Approximate values: calculated results with some random noise added.

Entry for tetragonal LaSF(001) with a hexagonal BN(0001) overlayer: approximate r2SCAN+rVV10 with HSE06 band edges Ev(BN) - Ev(LaSF) = 0.12 eV.
The short answer is that the approximate r2SCAN with HSE06 band edges Ec − EF at the interface for ScPd on AlN(10-10) (remark: this method failed its lab check) is 3.1 eV.
Next is O migration by the interstitial mechanism in CaF2 (Fm-3m, fluorite-type, charge 0), where approximate HSE puts the energy barrier for three-dimensional migration at about 0.65 eV.
Approximate r²SCAN transition level ε(4+/6+) measured from the VBM for N on O's site next to N on O's site in monoclinic HfO2 (P21/c) (remark: N_O–N_O(+6) may not be converged): -0.4 eV.
The approximate HSE metastable transition level ε(+/2+) measured down from the CBM for the C–Be complex (C_O–Be_Ga) in β-gallium(III) oxide (C2/m, monoclinic) is about 2.13 eV.
We report the approximate HSE transition level ε(2-/-) measured from the VBM for the vacancy–C complex (V_Al–C_Al) in alpha-aluminum oxide (R-3c, rhombohedral) as about 0.93 eV.
For the transition level ε(-/0) measured from the VBM of a Si-vacancy complex (V_Ge–Si_Ge) in diamond-cubic germanium (Fd-3m, cubic), approximate HSE yields 0.2 eV.
The approximate r²SCAN result for the energy barrier for three-dimensional migration of diffusion of Au-site Ga via Au vacancies in fcc gold (Fm-3m, cubic) is 0.8 eV.
With the approximate r²SCAN functional, the E(Ga site, 5th atomic layer of GaN) − E(main interface site) for Fe_Al or Fe_Ga at the Al0.25Ga0.75N/GaN(0001) interface (2.85×10¹⁴ atoms/cm²) works out to 0.01 eV.
For the Cu interstitial at the interface between the Si layer and the underlying Si0.75Ge0.25(001) (0.83×10¹⁴ atoms/cm²) (remark: the alloy is an ordered stand-in), approximate r²SCAN gives the energy of segregation to the interface from within Si0.75Ge0.25 as -0.10 eV.
The approximate HSE functional places the energy barrier for three-dimensional migration for Br interstitial migration in fluorite-type calcium fluoride (Fm-3m, cubic, q=+1) at 1.18 eV.
